Output of a DFT surrogate

Q: What does ML-r²SCAN give for a ScPt/Ga2AsSb(001) Schottky contact?
A: The interface energy is 0.39 J/m².

Task: estimate the ML-r²SCAN result for amorphous SiO2/HfO2 with an oxide layer of 75% Nb and 25% Ta (remark: a learned potential made the glass; this method failed a lab check; the HfO2 is largely crystalline).
Answer: Vt shift -0.232 V

Q: What does ML-r²SCAN give for amorphous Ta48Co40Ba5W7 (remark: a learned potential made the glass)?
A: The ρ is 13.49 g/cm^3.

Task: estimate the ML-r²SCAN result for Y2Ta4V9Si30 (P-1).
Answer: bulk elastic modulus 166 GPa

Q: What does ML-r²SCAN give for the a-HfO2/crystalline Ti3ScN4 interface, with 7 interfacial O atoms per nm² (remark: a learned potential made the glass)?
A: The unrelaxed work of adhesion is 4.62 J/m².

Q: What does ML-r²SCAN give for C3Ti2V (Immm, no. 71)?
A: The formation enthalpy is -0.82 eV atom⁻¹.

Q: What does ML-r2SCAN+rVV10 with HSE06 band edges give for monoclinic ZnSiO3(110) on hexagonal GaS(0001)?
A: The valence-band offset (ZnSiO3 minus GaS) is -2.77 eV.

Task: estimate the ML-r2SCAN+rVV10 result for Cd3In3Se8Zr (R-3m, no. 166) (remark: without LO-TO splitting).
Answer: highest phonon wavenumber at q = 0 (without LO–TO splitting) 197 cm⁻¹